Surrogate-model predictions

When cubic RhSi(100)/cubic CdTe(100) is calculated with estimated r²SCAN+rVV10 (remark: this method failed a lab check: work of separation), the work of separation is 1.03 J/m².
We ran estimated r²SCAN+rVV10 on B2 TbZn(110)/D019 Ti$_3$Al(0001) and found that its work of separation is 2.96 J/m².
We ran estimated r²SCAN+rVV10 on C2/m ZnV2O6(001) on R-3c GaF3(10-14) and found that its work of separation is 0.79 J/m².
We ran estimated r²SCAN+rVV10 on cubic Mo$_3$Ge(111)/cubic VN(100) and found that its work of separation is 2.96 J/m².